BaPtBi2 (space group Cmmm) was studied in ML-r2SCAN+rVV10, where its C33 equals 84 GPa. LaFe2SnP (space group I4mm) was studied in ML-DFT (r2SCAN), where its C33 equals 120 GPa. Within ML-DFT (r2SCAN), monoclinic MnMo3Nb6 (space group P21/m) is found to have a C33 of 274 GPa. Within ML-DFT (r2SCAN), Mn3CuPo4 (space group Pccm) is found to have a C33 of 42 GPa. tetragonal Au4Pd5Sm (space group P4/m) was studied in ML-DFT (r2SCAN), where its C33 equals 193 GPa. orthorhombic BeCsAsO4 (space group Pnma) was studied in ML-DFT (r2SCAN), where its C33 equals 110 GPa. rhombohedral Pt2RhRu (space group R3m) was studied in ML-DFT (r2SCAN), where its C33 equals 474 GPa. orthorhombic TiPb3O5 (space group Pmmn) was studied in ML-DFT (r2SCAN), where its C33 equals 60 GPa. Within ML-r2SCAN+U, Sr3LaNb2O8 (space group Amm2) is found to have a C33 of 254 GPa. Within ML-r2SCAN+rVV10, orthorhombic sulphur tetrafluoride (SF4) (space group P212121) is found to have a C33 of 15 GPa. Mn2Zn9Pt3Au14 (space group P41) was studied in ML-DFT (r2SCAN), where its C33 equals 174 GPa. orthorhombic BiPt4La (space group Cmmm) was studied in ML-DFT (r2SCAN), where its C33 equals 249 GPa. Within ML-DFT (r2SCAN), monoclinic InRh2Th2 (space group C2/c) is found to have a C33 of 157 GPa. orthorhombic Cu3Ca2 (space group Immm) was studied in ML-DFT (r2SCAN), where its C33 equals 82 GPa. Within ML-DFT (r2SCAN), monoclinic Al5Pt6Mg (space group C2/m) is found to have a C33 of 283 GPa. trigonal MoNbB4 (space group P3m1) was studied in ML-DFT (r2SCAN), where its C33 equals 523 GPa. tetragonal AgRu3La2Ge4 (space group P-4m2) was studied in ML-DFT (r2SCAN), where its C33 equals 168 GPa. Within ML-DFT (r2SCAN), monoclinic Co3Mn2V (space group Pm) is found to have a C33 of 309 GPa. Within ML-DFT (r2SCAN), rhombohedral RhIrSnIn (space group R3) is found to have a C33 of 226 GPa. Within ML-DFT (r2SCAN), orthorhombic SnIrEu (space group Pnma) is found to have a C33 of 143 GPa. PtGaGe (space group P63/mmc) was studied in ML-DFT (r2SCAN), where its C33 equals 208 GPa. tetragonal Pt4NiSc5 (space group P4/mmm) was studied in ML-DFT (r2SCAN), where its C33 equals 197 GPa. Within ML-r2SCAN+U, monoclinic Mo3Sn2AgO12 (space group C2/c) is found to have a C33 of 148 GPa. ZnGaCu2Au3 (space group Pmmn) was studied in ML-DFT (r2SCAN), where its C33 equals 175 GPa. Within ML-DFT (r2SCAN), orthorhombic CuHo2SrO5 (space group Pnma) is found to have a C33 of 231 GPa. Within ML-DFT (r2SCAN), tetragonal sodium tetrafluoroaurate(III) (NaAuF4) (space group I4/mcm) is found to have a C33 of 75 GPa. triclinic Pd8Ga3In2Al3Y4 (space group P-1) was studied in ML-DFT (r2SCAN), where its C33 equals 153 GPa. NdTaS4 (space group C2/c) was studied in ML-DFT (r2SCAN), where its C33 equals 107 GPa. rhombohedral CoFeO3 (space group R-3) was studied in ML-DFT (r2SCAN), where its C33 equals 357 GPa. ZrMoV (space group P4/nmm) was studied in ML-DFT (r2SCAN), where its C33 equals 211 GPa. Within ML-DFT (r2SCAN), tetragonal TaZr2Ge2 (space group P4/mbm) is found to have a C33 of 234 GPa. triclinic VY2CaO6 (space group P1) was studied in ML-r2SCAN+U, where its C33 equals 197 GPa.